Machine-learning estimates, not calculations

* alpha-Al2O3, Si_Al-Sn_Al complex: ML-estimated HSE06 complex binding energy for total charge -4 0.44 eV
* Ni, vacancy-mediated Br_Ni (V_Ni partner), fcc: estimated r2SCAN migration barrier 1.25 eV
* sphalerite (ZnS), C on Zn's site next to Si on Zn's site: surrogate HSE06 binding energy when E_F lies at mid-gap 0.7 eV
* wurtzite GaN, Sb substituting for Ga and the Te_N substitutional defect side by side: surrogate HSE06 neutral binding energy -0.67 eV
* zinc-blende AlAs [F-43m], nearest-neighbor pair of Sn at an Al site and Mn replacing an Al atom: surrogate HSE06 binding energy (positive if they attract) (Fermi level at mid-gap) 0.38 eV
* beta-Ga2O3, Ga interstitial paired with a Ga atom at an interstitial site: estimated HSE06 binding energy associated with Ga_i(+1) + Ga_i(+1) + 2 e⁻ → Ga_i–Ga_i(0) 0.69 eV
* bulk hexagonal BN, Sr-on-B substitution immediately neighbouring an extra C atom between lattice sites: ML-predicted HSE06 binding energy in the neutral charge state 2.94 eV
* anatase TiO2, V_Ti-Na_i pair: ML-HSE06 complex binding energy with E_F at the host's own trapped hole's level 0.69 eV
* MgO [Fm-3m], K atom at an interstitial site beside a Ti_Mg substitution: ML-estimated HSE06 (remark: shallow levels aren't counted) energy of the +3/+2 transition above the valence band top 2.65 eV
* SnO2, -6 state of substitutional Be on the Sn sublattice diffusing with a Sn vacancy, rutile: ML-r2SCAN migration barrier 1.92 eV
* hafnon (HfSiO4), P substituting for Hf as a nearest neighbour of the La_Hf substitutional defect: surrogate HSE06 (remark: shallow levels aren't counted) E(0/-2) − E_VBM 4.84 eV
* zinc-blende GaAs, substitutional lanthanum on the gallium sublattice beside a germanium atom occupying a gallium site: estimated HSE06 neutral-state association energy 0.06 eV
* cubic Y2O3, 1NN complex of the B_Y substitutional defect with Si substituting for Y: ML-estimated HSE06 reaction energy gain for B_Y(-1) + Si_Y(-1) → B_Y–Si_Y(-2) 1.18 eV
* diamond (C), fluorine interstitial beside boron substituting for carbon: surrogate HSE06 complex binding energy for total charge -2 -1.4 eV
* monoclinic HfO2, F_O-Cu_i complex: surrogate HSE06 equilibrium binding energy at mid-gap -0.09 eV
* zinc-blende GaP [F-43m], Te_P-Ti_Ga pair: ML-estimated HSE06 (remark: shallow levels aren't counted) position of the +1/0 level above the VBM 1.35 eV